Estimates, from a fitted model

ML-estimated work function [eV]:
HfS | 3.6
In2S5 | 5.0
F-43m BeTe0.8Se0.2 | 5.1
WSi | 4.8
GeMg4S6 | 5.2
Ge0.65Sn0.35S | 4.9
La0.3Ce0.7B6.09 | 2.4
Sc0.9Y0.1B2 | 3.8
Mg3InHf | 3.8
P-3m1 Co0.8Fe0.2Te2 | 5.0
Pr0.9Y0.1B5.87 | 3.2